Estimates from a network trained on simulations for known or invented materials:

SnZnAl<sub>2</sub>Sc<sub>2</sub>C<sub>2</sub> in No. 10 | ML-DFT-r2SCAN | ω<sub>p</sub> 4.28 eV
Sn<sub>4</sub>Al<sub>4</sub>Mg<sub>2</sub>La<sub>4</sub>Ca<sub>3</sub> in No. 166 | ML-DFT-r2SCAN | ω<sub>p</sub> 1.98 eV
Ir<sub>2</sub>ScY in No. 123 | ML-DFT-r2SCAN | ω<sub>p</sub> 4.98 eV
Sb<sub>4</sub>Ir<sub>2</sub>Ag in No. 166 | ML-r²SCAN+rVV10 | ω<sub>p</sub> 4.37 eV
CuAuS<sub>4</sub> in No. 13 | ML-DFT-r2SCAN | ω<sub>p</sub> 0.27 eV
Ti2Nb4Cu6S9 in C2 | ML-DFT-r2SCAN | ω<sub>p</sub> 1.11 eV
CrSe (chromium monoselenide) in No. 194 | ML-DFT-r2SCAN | ω<sub>p</sub> 3.14 eV
AuFe<sub>2</sub>Sc<sub>5</sub> in No. 140 | ML-DFT-r2SCAN | ω<sub>p</sub> 1.93 eV
Sn<sub>2</sub>Ni<sub>2</sub>Pt<sub>7</sub> in No. 156 | ML-DFT-r2SCAN | ω<sub>p</sub> 3.95 eV
In2Pt4Ag in R3m | ML-DFT-r2SCAN | ω<sub>p</sub> 5.31 eV
In<sub>2</sub>BeHf in No. 123 | ML-r²SCAN, from the Fermi surface | directionally averaged Drude plasma energy 5.38 eV
Sc<sub>4</sub>Sb<sub>3</sub> in No. 191 | ML-DFT-r2SCAN | ω<sub>p</sub> 2.45 eV
YAlC2 in Amm2 | ML-DFT-r2SCAN | ω<sub>p</sub> 3.05 eV
Ba3Ag4 in C2/m | ML-DFT-r2SCAN | ω<sub>p</sub> 2.68 eV
Cu3Sb in R3m | ML-r²SCAN+rVV10 | ω<sub>p</sub> 5.37 eV
Cu<sub>2</sub>Pt<sub>3</sub>Fe<sub>3</sub> in No. 71 | ML-DFT-r2SCAN | ω<sub>p</sub> 5.27 eV
BaCu3 in P-3 | ML-DFT-r2SCAN | ω<sub>p</sub> 3.67 eV
ZnZr<sub>3</sub>C in No. 60 | ML-DFT-r2SCAN | ω<sub>p</sub> 2.54 eV
ZnTi<sub>4</sub>C<sub>2</sub>S in No. 187 | ML-DFT-r2SCAN | ω<sub>p</sub> 3.06 eV
GaScY<sub>2</sub> in No. 123 | ML-DFT-r2SCAN | ω<sub>p</sub> 2.61 eV
In<sub>4</sub>Ag<sub>2</sub>PdLa in No. 166 | ML-DFT-r2SCAN | ω<sub>p</sub> 4.83 eV
AuBa<sub>2</sub>P<sub>2</sub> in No. 12 | ML-DFT-r2SCAN | ω<sub>p</sub> 0.56 eV
Mn<sub>2</sub>YLaSi<sub>2</sub>C in No. 8 | ML-DFT-r2SCAN | ω<sub>p</sub> 1.54 eV
CaTa2Cu2In3 in Amm2 | ML-DFT-r2SCAN | ω<sub>p</sub> 2.82 eV